1. 1L-PtTe2 supported on NbS2: ML-r2SCAN+rVV10 unrelaxed work of separation 0.40 J/m²
2. 1L-SnS supported on Y(0001): ML-r2SCAN+rVV10 unrelaxed work of separation 4.32 J/m²
3. monolayer PdSe2 on NiAl(110): ML-r2SCAN+rVV10 unrelaxed work of separation 2.63 J/m²
4. monolayer MoSi2N4 on Ru(0001): ML-r2SCAN+rVV10 unrelaxed work of separation 0.50 J/m²